Formula & Space group & Functional & Remark & Estimated energy gap [eV] \\
\hline
DyInI$_3$Cl & P2$_1$/c & ML-r2SCAN+rVV10 & 4f levels left out & 2.7 \\